Q: What does ML-r2SCAN+rVV10 give for Be2Si2AsP3 (C2)?
A: The bulk modulus K is 99 GPa.

Q: What does ML-r2SCAN+rVV10 give for monolayer BiOCl on ZrSiSe?
A: The ideal work of separation (unrelaxed) is 0.22 J m⁻².

Task: estimate the ML-DFT-r2SCAN result for amorphous Ni82Ta9C4Mo5 (remark: a learned potential made the glass).
Answer: energy of formation 0.03 eV atom⁻¹

Q: What does ML-DFT-r2SCAN give for HfGe on AlSb(110)?
A: The interface energy E_int is 1.03 J m⁻².

Task: estimate the ML-r2SCAN+rVV10 result for Sr2ZnO2I2 (2L) (remark: this method failed a lab check).
Answer: interfacial work of separation 0.271 J m⁻²

Task: estimate the ML-r2SCAN+rVV10 result for Ca7ZnTeSe7 (P-6).
Answer: predicted band gap 1.98 eV

Task: estimate the ML-r2SCAN+rVV10 with HSE06 band edges result for a ZrRh3(110) contact to CdCl2(0001) (remark: this method failed a lab check).
Answer: n-type SBH 0.44 eV

Task: estimate the ML-DFT-r2SCAN result for a Hf4ZnN2(11-20) slab (R-3m).
Answer: γ_surf 1.97 J m⁻²